Surrogate-model predictions

NdB$_6$(111) (Pm-3m) on top of Cr$_2$AlC(0001) (P6$_3$/mmc) / ML-predicted r²SCAN+rVV10 / work of separation per unit area 4.05 J m⁻²
YH$_2$(111) (Fm-3m) on top of Cr$_5$B$_3$(112) (I4/mcm) / ML-predicted r²SCAN+rVV10 / work of separation per unit area 2.74 J m⁻²